Estimates from a network trained on simulations for known or invented materials (not simulated directly).

intermetallic LaPd4Zn6 [P-6m2, #187] by ML-DFT-r2SCAN → bulk modulus (K) 111 GPa
TmDySb4 [Cmmm] by ML-DFT-PBEsol → volume 26.9 Å^3/atom
Ag3RhF6 [P21/c] by ML-r2SCAN+U → volume 14.1 Å^3/atom
Hf6Ta2Al2Ni3Sn2 [P-62m] by ML-DFT-r2SCAN → T_lum (film thickness 10 nm) 21.8 %
Ir3SnSe6 [R-3] by ML-DFT-r2SCAN → spin polarization of the current 7 %
Os2BeSi2 (osmium beryllium silicide) [I4/mmm, #139] by ML-DFT-r2SCAN → real permittivity ε′ at 633 nm 11.8
MgCdTe2 (magnesium cadmium telluride) [Pmn2_1, #31] by ML-r2SCAN+rVV10 → vibrational Helmholtz free energy at 298 K -53 meV atom⁻¹
Mn6NiPt [P4/mmm] by ML-DFT-r2SCAN → quasi-static Q_LSPR (−ε1/ε2) at 633 nm 0.01